Estimated by a model fitted to DFT

diamond-cubic Ge, interstitial Be next to interstitial Be; surrogate HSE06; binding energy with the Fermi level at the valence band's top: 0.41 eV
tetragonal rutile SnO2, Ni_i defect as a nearest neighbour of the Mo-on-Sn substitution; ML-predicted HSE06; equilibrium binding energy at the conduction band's bottom: 0.51 eV
wurtzite GaN, vacancy-mediated Ta_Ga (V_Ga partner), q = -1; ML-estimated r2SCAN; energy barrier for diffusion (excluding formation): 2.72 eV
crystalline InGaZnO4, with Ga and Zn ordered in rows, substitutional phosphorus on the oxygen sublattice paired with a W_Ga substitution; surrogate HSE06 (remark: shallow levels aren't counted); transition level above valence band (+8/+6): 0.55 eV
Hf0.5Zr0.5O2 in hafnia's polar orthorhombic form, with Hf and Zr in alternate (001) planes, Ta-on-Hf substitution adjacent to Ta substituting for Zr; estimated HSE06; fixed-charge binding energy (q = -3): 0.56 eV
zinc-blende GaAs [F-43m], nearest-neighbor pair of substitutional sulfur on the arsenic sublattice and barium in place of one gallium atom; ML-estimated HSE06 (remark: shallow levels aren't counted); +1/0 thermodynamic level below the CBM: 1.29 eV
α-quartz SiO2, interstitial Fe next to interstitial O; estimated HSE06 (remark: shallow levels aren't counted); (+2/+1) level measured from the valence band maximum: 0.57 eV
sapphire (Al2O3), C in place of one Al atom next to Sn substituting for Al; ML-HSE06 (remark: shallow levels aren't counted); ε(-2/-3) above the valence band maximum: 6.14 eV
wurtzite ZnO, P substituting for O with Cu at a site normally held by Zn as its nearest neighbour; ML-predicted HSE06; binding energy (positive if they attract) (Fermi level at the conduction band's bottom): 0.62 eV
zinc-blende AlAs, Te_As-Li_i pair; estimated HSE06; energy lowering upon pairing, Te_As(+1) + Li_i(+1) → Te_As–Li_i(+2): -0.38 eV
monoclinic HfO2 [P21/c], one N atom in place of a host O atom next to the Ni_i defect; ML-HSE06 (remark: shallow levels aren't counted); energy of the -1/-2 transition above the valence band top: 5.63 eV
Si [Fd-3m], In migration by the vacancy mechanism, diamond-cubic, on Si's site, paired with a vacancy of Si, charge -2; ML-estimated HSE06; long-range migration barrier: 2.07 eV
CuAu-I ordered InGaAs2, substitutional Mg on the In site with an interstitial C atom as its nearest neighbour, an ordered alloy; ML-estimated HSE06; binding energy (positive if they attract) (between neutral defects): 1 eV
hexagonal La2O3, substitutional Fe on the La site immediately neighbouring interstitial Cl; ML-HSE06 (remark: shallow levels aren't counted); thermodynamic charge transition level (-1/-2) from the valence band: 3.02 eV
CdTe [F-43m], F migration by the interstitial mechanism, zinc-blende, charge -1; surrogate r2SCAN; migration energy: 0.92 eV
bixbyite In2O3, K at a site normally held by In in the first coordination shell of F on the O sublattice; surrogate HSE06 (remark: shallow levels aren't counted); transition level above valence band (+1/0): 0.62 eV
wurtzite AlN [P63mc], single Co interstitial directly beside Zn occupying one Al site; surrogate HSE06 (remark: shallow levels aren't counted); energy of the +1/0 transition below the conduction band bottom: 3.29 eV
4H-SiC, nearest-neighbor pair of N in place of one Si atom and Ag on the Si site; surrogate HSE06; binding energy of the pair in charge state +1: 0.99 eV
bixbyite Y2O3, Sr on Y's site next to Te on O's site; ML-estimated HSE06; fixed-charge binding energy for Sr_Y(-1) + Te_O(0) → Sr_Y–Te_O(-1): 0.31 eV
diamond, Be substituting for C as a nearest neighbour of the Be_C substitutional defect; ML-estimated HSE06 (remark: shallow levels aren't counted); (+1/0) level measured from the valence band maximum: 0.2 eV
CaF2 [Fm-3m], migration of interstitial Sn, fluorite-type, charge +2; ML-predicted r2SCAN; rate-limiting migration barrier: 1.85 eV
bixbyite Sc2O3, Ti_Sc substitution paired with a cobalt interstitial; estimated HSE06 (remark: shallow levels aren't counted); +1/0 level, VBM-referenced: 4.45 eV
GaP [F-43m], Ge atom at an interstitial site in the +2 charge state, zinc-blende; estimated HSE06; migration enthalpy: 1.43 eV
wurtzite BeO, complex of titanium in place of one beryllium atom and a lithium atom at an interstitial site; surrogate HSE06; energy gain upon Ti_Be(-2) + Li_i(-1) → Ti_Be–Li_i(-3): 1.6 eV
cubic GaSb, complex of a Si_Sb substitution and a Mn_i interstitial; surrogate HSE06; binding energy (positive if they attract) (Si_Sb(-1) + Mn_i(+2) → Si_Sb–Mn_i(+1)): 0.67 eV
h-BN [P63/mmc], Fe on the B sublattice and the N vacancy on neighbouring sites; surrogate HSE06 (remark: shallow levels aren't counted); (+1/0) level measured from the valence band maximum: 1.46 eV
ZnTe, Ga interstitial in charge state +3, zinc-blende; ML-estimated r2SCAN; migration energy: 0.97 eV
monoclinic Ga2O3, 1NN complex of one As atom in place of a host O atom with substitutional Sn on the Ga site; ML-predicted HSE06; binding energy associated with As_O(-1) + Sn_Ga(+1) → As_O–Sn_Ga(0): 0.6 eV
β-Si3N4, O on the N site beside an Ag_Si substitution; surrogate HSE06; stabilization energy of the pair in Ag_Si(-3) + O_N(+1) → Ag_Si–O_N(-2): 3.39 eV
hafnon, HfSiO4, first-neighbour pair formed by the Si vacancy and a single Mg atom replacing Si; ML-predicted HSE06; binding energy in the neutral charge state: 1.88 eV
baddeleyite (ZrO2), substitutional Mo on the Zr sublattice next to an extra, interstitial N atom; surrogate HSE06; neutral complex dissociation energy: 1.67 eV
LiTaO3 [R3c], interstitially diffusing Mn carrying total charge +3, rhombohedral; ML-estimated r2SCAN; hopping barrier for long-range diffusion: 1.86 eV